Machine-learning estimates, not calculations

1. R-3c Ni3C(01-12) on Pm-3m MgPd(111): estimated r2SCAN+rVV10 work of separation W_sep 3.14 J m-2
2. Co(0001) on Si3N4(0001) (β-silicon nitride structure): estimated r2SCAN+rVV10 (remark: this method failed its lab check) work of separation W_sep 2.64 J m-2
3. Hf(0001) on MgO(001) (rock salt structure): estimated r2SCAN+rVV10 (remark: this method failed a lab check: a work of adhesion's change between two substrates) work of separation W_sep 1.18 J m-2
4. MoN(10-11)/Pt(110) interface: estimated r2SCAN+rVV10 work of separation W_sep 4.07 J m-2